ML-r2SCAN+rVV10 predicts that a-Ga-Zn-In-O (cation ratio Ga:Zn:In = 71:17:12) (remark: a learned potential made the glass) has a Young's modulus (Y) of 110 GPa.